Neural-network predictions for known or invented materials (not calculations).

Calculations on Mg4Be5Al2Cd2Te14 (I-42m) with ML-r2SCAN+rVV10 yield a bulk modulus of 46.3 GPa.

Calculations on Ga3PO3 (No. 12) with ML-r2SCAN yield a bulk modulus of 110 GPa.

Calculations on intermetallic ZrRh2Ga5 (No. 139) with ML-r2SCAN yield a bulk modulus of 141 GPa.

Calculations on Sn2O3 (tin oxide) (No. 12) with ML-r2SCAN yield a bulk modulus of 49.5 GPa.